Q: What does ML-DFT-r2SCAN give for crystalline W3AlC4/HfO2 (remark: a learned potential made the glass; this method failed a lab check)?
A: The EWF is 4.12 eV.

Q: What does ML-DFT-r2SCAN give for Au3Pt on amorphous ZrO2 (remark: a learned potential made the glass; this method failed a lab check)?
A: The EWF is 4.97 eV.

Task: estimate the ML-DFT-r2SCAN result for crystalline Cd/HfO2 (remark: a learned potential made the glass; this method failed a lab check).
Answer: EWF 3.98 eV

Task: estimate the ML-DFT-r2SCAN result for Mn3Tc/SiO2 (remark: a learned potential made the glass; this method failed a lab check).
Answer: EWF 4.20 eV